Output of a DFT surrogate for known or invented materials (not simulated directly)

[ML-r²SCAN+rVV10] amorphous silicon boron yttrium oxynitride (Si0.83B0.12Y0.05O0.473N0.961) (remark: a learned potential made the glass): mass density = 2.9 g/cm3
[ML-r²SCAN+rVV10] amorphous Ge–Te (53 at.% Ge and 47 at.% Te) (remark: a learned potential made the glass): mass density = 5.5 g/cm3
[ML-r²SCAN] amorphous Fe–Nb–Si (76 at.% Fe, 9 at.% Nb and 15 at.% Si) (remark: a learned potential made the glass): mass density = 7.3 g/cm3
[ML-r²SCAN+rVV10] amorphous P79Si14Hf7 oxynitride with 44% N (remark: a learned potential made the glass): mass density = 3.2 g/cm3
[ML-r²SCAN+rVV10] amorphous Ga–Te (15 at.% Ga and 85 at.% Te) (remark: a learned potential made the glass): mass density = 5.6 g/cm3
[ML-r²SCAN] amorphous W59P41 (remark: a learned potential made the glass): mass density = 13.4 g/cm3
[ML-r²SCAN+rVV10] amorphous La43Hf34Ti23 oxide (remark: a learned potential made the glass): mass density = 6.8 g/cm3
[ML-r²SCAN+rVV10] amorphous Zr61Lu39 oxide (remark: a learned potential made the glass): mass density = 6.9 g/cm3
[ML-r²SCAN+rVV10] amorphous La0.49Mg0.31Hf0.2Ox (remark: a learned potential made the glass): mass density = 6.3 g/cm3
[ML-r²SCAN+rVV10] amorphous Ta–Te–Se (5 at.% Ta, 70 at.% Te and 25 at.% Se) (remark: a learned potential made the glass): mass density = 5.5 g/cm3
[ML-r²SCAN+rVV10] amorphous Mg0.74Ge0.15Sr0.11Ox (remark: a learned potential made the glass): mass density = 3.6 g/cm3
[ML-r²SCAN+rVV10] amorphous Sb48Ga11In9Se32 (remark: a learned potential made the glass): mass density = 5.7 g/cm3
[ML-r²SCAN] amorphous Co62Mg28W10 (remark: a learned potential made the glass): mass density = 7.5 g/cm3
[ML-r²SCAN+rVV10] amorphous Ti0.37Hf0.31Al0.23Si0.09Ox (remark: a learned potential made the glass): mass density = 5.5 g/cm3
[ML-r²SCAN+rVV10] amorphous Al70Zn30 oxide (remark: a learned potential made the glass): mass density = 3.7 g/cm3
[ML-r²SCAN+rVV10] amorphous B–Te (27 at.% B and 73 at.% Te) (remark: a learned potential made the glass): mass density = 5.0 g/cm3
[ML-r²SCAN+rVV10] amorphous Te68Hf29La3 oxide (remark: a learned potential made the glass): mass density = 6.3 g/cm3
[ML-r²SCAN+rVV10] amorphous Nb0.66La0.34Ox (remark: a learned potential made the glass): mass density = 5.2 g/cm3
[ML-r²SCAN] amorphous Co78Zr22 (remark: a learned potential made the glass): mass density = 8.3 g/cm3
[ML-r²SCAN+rVV10] amorphous Si0.73Sr0.15Ti0.12Ox (remark: a learned potential made the glass): mass density = 2.8 g/cm3
[ML-r²SCAN+rVV10] amorphous Ag80Si20 oxide (remark: a learned potential made the glass): mass density = 6.5 g/cm3
[ML-r²SCAN+rVV10] amorphous TeBiOx (Te:Bi = 83:17) (remark: a learned potential made the glass): mass density = 6.1 g/cm3
[ML-r²SCAN] amorphous Zr–Nb–B (52 at.% Zr, 7 at.% Nb and 41 at.% B) (remark: a learned potential made the glass): mass density = 6.2 g/cm3
[ML-r²SCAN+rVV10] amorphous In–Nb–Se–S (32 at.% In, 14 at.% Nb, 16 at.% Se and 38 at.% S) (remark: a learned potential made the glass): mass density = 5.0 g/cm3
[ML-r²SCAN+rVV10] amorphous Hf0.54Si0.24Mg0.12Ti0.1Ox (remark: a learned potential made the glass): mass density = 6.6 g/cm3
[ML-r²SCAN] amorphous Fe–Ta–B (86 at.% Fe, 4 at.% Ta and 10 at.% B) (remark: a learned potential made the glass): mass density = 8.1 g/cm3
[ML-r²SCAN+rVV10] amorphous In–Ge–Si–Te (22 at.% In, 17 at.% Ge, 43 at.% Si and 18 at.% Te) (remark: a learned potential made the glass): mass density = 4.9 g/cm3
[ML-r²SCAN] amorphous Mo55B45 (remark: a learned potential made the glass): mass density = 8.4 g/cm3
[ML-r²SCAN+rVV10] amorphous zinc lanthanum oxynitride (Zn0.64La0.36O0.04N0.76) (remark: a learned potential made the glass): mass density = 6.1 g/cm3
[ML-r²SCAN+rVV10] amorphous silicon magnesium oxynitride (Si0.96Mg0.04O1.215N0.496) (remark: a learned potential made the glass): mass density = 2.5 g/cm3
[ML-r²SCAN+rVV10] amorphous Mg–Sb–Se (6 at.% Mg, 23 at.% Sb and 71 at.% Se) (remark: a learned potential made the glass): mass density = 4.8 g/cm3
[ML-r²SCAN+rVV10] amorphous Si–Sb–Te–Se (17 at.% Si, 9 at.% Sb, 44 at.% Te and 30 at.% Se) (remark: a learned potential made the glass): mass density = 4.6 g/cm3